Estimates from a network trained on simulations (not calculations)

ML-r2SCAN meta-GGA run on tetragonal La₄Au₂N (lanthanum gold nitride) (space group I4/mmm), (110) surface finished: surface energy = 0.79 J/m²
ML-r2SCAN+rVV10 run on orthorhombic InGa₂P₃ (indium gallium phosphide) (space group Cmc2₁), (010) surface finished: surface energy = 0.88 J/m²
ML-r2SCAN+rVV10 run on orthorhombic Cu-Sr compound CuSr₃ (141) (space group Imm2) finished: surface energy = 0.44 J/m²
ML-r2SCAN meta-GGA run on tetragonal Fe₂Ni₅Sb (iron nickel antimonide) (space group P4/mmm), (001) surface finished: surface energy = 1.12 J/m²